These notes report only estimates from a machine-learned model of what the named methods would give, not calculations or measurements. Some random noise has been added.

The estimated DFT-HSE06 functional places the binding energy of the complex (positive if bound) for neutral defects for a Zr–O defect pair (Zr<sub>In</sub>–O<sub>i</sub>) in InGaZnO<sub>4</sub> (IGZO) (P2/m, no. 10, an ordered alloy) at 1.9 eV.
The complex binding energy for neutral defects (positive if bound) for a vacancy of O next to interstitial Co in InGaZnO4 (P2/m, an ordered alloy), according to estimated DFT-HSE06, is 0.6 eV.
With the estimated DFT-HSE06 functional, the E_bind (neutral defects, energy released on pairing) for Alᵢ-O_N in wurtzite AlN works out to -0.1 eV.
The association energy for neutral defects (energy released on pairing) for a Cu-on-Ca substitution complexed with the Li interstitial (Cu_Ca–Li_i) in CaF2 (Fm-3m), according to estimated DFT-HSE06, is 7.4 eV.
For the E_b (positive = bound) for neutral defects of the (H_N + Bi_N) complex in c-boron nitride, estimated DFT-HSE06 yields about 1.3 eV.
At the estimated DFT-HSE06 level, the pairing energy (positive means attraction) for neutral defects for the nitrogen–lanthanum complex (N_{i}–La_{W}) in 2H-tungsten diselenide (P63/mmc) is 1.0 eV.
In estimated DFT-HSE06, the binding energy Eb for neutral defects (energy released on pairing) associated with the (Ge_Si + Alᵢ) complex in zirconium silicate (ZrSiO₄) (I4₁/amd, no. 141) is about 1.2 eV.
Entry for the Mn_Ga–Si_As center in CuAu-I ordered GaInAs2 (chemically ordered alloy): estimated DFT-HSE06 association energy (neutral defects, energy released on pairing) = 0.7 eV.
In the case of the Vac_Ce–P_Ce pair in ceria (CeO2) (Fm-3m), the complex binding energy (neutral defects, positive means attraction) from estimated DFT-HSE06 is about 2.8 eV.
For the Al(i)-Si(Ga) complex in CuAu-I ordered InGaAs2 (P-4m2, ordered alloy phase), estimated DFT-HSE06 gives the binding energy Eb (neutral pair from neutral constituents, energy cost of separating the pair) as about -0.09 eV.
In the estimated DFT-HSE06 description of a complex of In replacing Sn and the Fe interstitial (In_Sn–Fe_i) in tetragonal OSn, the binding energy (positive if they attract) (between neutral defects) is about 1.08 eV.
Property: binding energy (positive if they attract) (between neutral defects); system: a vanadium atom occupying a hafnium lattice site paired with the fluorine interstitial in o-HfO₂ (Pca2₁, No. 29); estimated DFT-HSE06 value: 4.89 eV.
With exchange and correlation described by estimated DFT-HSE06, the E_bind (neutral defects, energy released on pairing) for a Na-on-Ga substitution adjacent to a W-on-Ga substitution in zincblende gallium phosphide is about 0.97 eV.
For the binding energy (positive if they attract) (between neutral defects) of Co on Ti's site next to H on O's site in tetragonal SrTiO3 (I4/mcm), estimated DFT-HSE06 yields 1.01 eV.
We consider interstitial Ag next to interstitial O in 4H-SiC (P63mc), for which the estimated DFT-HSE06 binding energy (positive if they attract) (between neutral defects) is 3.04 eV.
Density functional theory with estimated DFT-HSE06 puts the association energy for neutral defects (positive if bound) for Pd<sub>Ca</sub>–W<sub>i</sub> in Ca1 F2 (Fm-3m) at about 4.0 eV.
For substitutional platinum on the boron site neighboring interstitial zirconium in cubic AsB, we find the estimated DFT-HSE06 association energy (positive = bound) for neutral defects to be about 1.3 eV.
